ML estimates for real and hypothetical materials:

[ML-r2SCAN+rVV10] rhombohedral SnCuYSe3 in R3: estimated electronic band gap = 1.35 eV
[ML-r²SCAN] tetragonal Zn3Pt12Mn in P4/mmm: B0 = 233 GPa
[ML-r2SCAN+rVV10] monoclinic Sc4Te3Se2As2 in C2/m: hole effective mass = 0.47 m_e
[ML-r2SCAN+rVV10] Zn4MnSe5 in I-4, (110) surface: surface energy = 0.58 J m-2